formula; method; remark; contact angle (CA) [degrees]
Al(111)/LaScO3(001); ML-r2SCAN+rVV10; this method failed a lab check; 74
Mg(0001)/Sc-terminated ScB2(11−21); ML-r2SCAN+rVV10; this method failed a lab check; 6